These calculated values have been blurred a little, so none is exact

compound  symmetry  system  method  remark  result
germanium (Ge)  -  defect pair of an interstitial hydrogen atom and aluminum at a substitutional site (H_i–Al_Ge)  approximate HSE06 hybrid DFT  -  pair binding energy (neutral pair from neutral constituents, positive if bound) 1.97 eV
monoclinic HZO (HfZrO4)  Pc, No. 7  defect pair of a tungsten-on-hafnium substitution and a nitrogen-on-oxygen substitution (W_Hf–N_O), atomically ordered alloy  approximate HSE06 hybrid DFT  the host may rearrange around N_O–W_Hf(+7); N_O–W_Hf(+7) may not be converged; the host may rearrange around N_O(+5); N_O(+5) may not be converged; a level of N_O–W_Hf may be missing  pair binding energy ((N_O-W_Hf)^7+ from N_O^5+ + W_Hf^2+, positive if bound) -0.72 eV
zinc oxide (ZnO)  -  defect pair of a fluorine-on-oxygen substitution and a copper-on-zinc substitution (F_O–Cu_Zn)  approximate HSE06 hybrid DFT  -  pair binding energy ((Cu_Zn-F_O)^+ from Cu_Zn^0 + F_O^+, positive if bound) 0.58 eV
4H-silicon carbide  -  defect pair of a silicon antisite on the carbon site and a germanium-on-silicon substitution (Si_C–Ge_Si)  approximate HSE06 hybrid DFT  Ge_Si–Si_C(0) can rearrange into a lower defect  pair binding energy ((Ge_Si-Si_C)^0 from Ge_Si^0 + Si_C^0, positive if bound) 0.36 eV